CuMg11Rh (No. 12) was studied in ML-DFT (r2SCAN), where its λ at the reflectance dip equals 609 nm.
Within ML-r2SCAN+U, NiO8S2Sr (No. 148) is found to have a F_vib(600 K) of -13 meV/atom.
Within ML-r2SCAN+rVV10 shifted to the HSE06 gap, AcRb3Se6Y2 (No. 12) is found to have an optical birefringence at 589 nm of 0.131.
Cs2TiO(P2O7) (P212121) was studied in ML-r2SCAN+SOC, where its r²SCAN bandgap including SOC equals 4.26 eV.